A fitted model's guesses for possibly hypothetical materials:

* crystalline NiYN2/a-HfSiO4 interface, with 2 O/nm² at the interface: ML-r2SCAN (remark: a learned potential made the glass; this method failed a lab check) effective workfunction Φ_eff 4.3 eV
* amorphous Se49Ta45Y6 oxynitride with 36% N: ML-r2SCAN (remark: a learned potential made the glass) estimated gap with tail states 2.2 eV